Machine-learning estimates, not calculations

Fm-3m LiBr(100) on Fm-3m CdF2(111) was studied in ML-estimated r2SCAN+rVV10, where its work of separation (WoS) equals 0.4 J m⁻².
L12 NbRh$_3$(111) with an AlB2-type ThNi$_2$(10-10) overlayer was studied in ML-estimated r2SCAN+rVV10, where its work of separation (WoS) equals 4.1 J m⁻².
Within ML-estimated r2SCAN+rVV10, Pm-3m CoGa(111) on Fm-3m Au(111) is found to have a work of separation (WoS) of 2.9 J m⁻².
Mg(0001) on LaAlO3(11−20) (rhombohedral perovskite structure) was studied in ML-estimated r2SCAN+rVV10 (remark: this method failed a lab check: a work of adhesion's change between two substrates), where its interfacial cleavage energy equals 0.9 J m⁻².
Within ML-estimated r2SCAN+rVV10, Pm-3m PdCu3(110) on P-3m1 Er2O2Se(01-11) (remark: this method failed a lab check: work of separation) is found to have a work of separation (WoS) of 1.4 J m⁻².
cubic ScPt(111) with an antiperovskite Ti$_3$AlN(110) overlayer was studied in ML-estimated r2SCAN+rVV10, where its work of separation (WoS) equals 4.1 J m⁻².
Within ML-estimated r2SCAN+rVV10, Sn(100) on TiO2(100) (rutile structure) (remark: this method failed a lab check: a work of adhesion's change between two substrates) is found to have an interfacial cleavage energy of 0.5 J m⁻².
R-3m TlSbTe2(0001) on R-3m NaYS2(0001) was studied in ML-estimated r2SCAN+rVV10, where its work of separation (WoS) equals 0.6 J m⁻².
bcc Li(111) with a tetragonal V$_5$Si$_3$(110) overlayer was studied in ML-estimated r2SCAN+rVV10, where its work of separation (WoS) equals 2.4 J m⁻².
Within ML-estimated r2SCAN+rVV10, tetragonal Ni$_3$P(110) with an AlB2-type YSi$_2$(10-10) overlayer is found to have a work of separation (WoS) of 2.6 J m⁻².
Within ML-estimated r2SCAN+rVV10, tetragonal TiAl(110) with a cubic NbO(100) overlayer is found to have a work of separation (WoS) of 3.4 J m⁻².
Within ML-estimated r2SCAN+rVV10, hexagonal Sc$_5$Si$_3$(0001) with a cubic MgAu(111) overlayer is found to have a work of separation (WoS) of 2.8 J m⁻².
P63/mmc WB2(0001) on Cmcm ScGe2(010) was studied in ML-estimated r2SCAN+rVV10, where its work of separation (WoS) equals 4.7 J m⁻².
tetragonal CaMoO$_4$(001) with a CdSb-type ZnAs(010) overlayer was studied in ML-estimated r2SCAN+rVV10, where its work of separation (WoS) equals 0.4 J m⁻².
Within ML-estimated r2SCAN+rVV10, hexagonal MnAs(10-10) with an α-Ga(100) overlayer is found to have a work of separation (WoS) of 1.1 J m⁻².
Within ML-estimated r2SCAN+rVV10, trigonal SrMg$_2$Bi$_2$(0001) with a cubic LaS(100) overlayer (remark: this method failed a lab check: work of separation) is found to have a work of separation (WoS) of 1 J m⁻².
cubic ZrB$_{12}$(100) with a C15 ZrW$_2$(110) overlayer was studied in ML-estimated r2SCAN+rVV10, where its work of separation (WoS) equals 5.6 J m⁻².
Within ML-estimated r2SCAN+rVV10, Cmce Ga(100) on I4/mmm MoSi2(001) is found to have a work of separation (WoS) of 1.8 J m⁻².
rhombohedral KLaTe$_2$(10-11) with a rhombohedral NiTiO$_3$(0001) overlayer was studied in ML-estimated r2SCAN+rVV10, where its work of separation (WoS) equals 0.8 J m⁻².
hexagonal Pm(0001) with a C15 ScNi$_2$(111) overlayer was studied in ML-estimated r2SCAN+rVV10, where its work of separation (WoS) equals 3.2 J m⁻².
hexagonal Zr(0001) with an orthorhombic SrNbO$_3$(010) overlayer was studied in ML-estimated r2SCAN+rVV10, where its work of separation (WoS) equals 2.9 J m⁻².
tetragonal Nb$_3$B$_2$(110) with a monoclinic NbAs$_2$(001) overlayer was studied in ML-estimated r2SCAN+rVV10, where its work of separation (WoS) equals 3.9 J m⁻².
tetragonal LaOF(100) with a hexagonal Ru(0001) overlayer was studied in ML-estimated r2SCAN+rVV10 (remark: this method failed a lab check: work of separation), where its work of separation (WoS) equals 0.9 J m⁻².
Within ML-estimated r2SCAN+rVV10, P6/mmm NbB2(0001) on Pnma PdGe(111) is found to have a work of separation (WoS) of 4.1 J m⁻².